Surrogate-model predictions

4H-SiC, Be on Si's site next to Cu on Si's site by estimated HSE06 -> binding energy in the neutral charge state 0.47 eV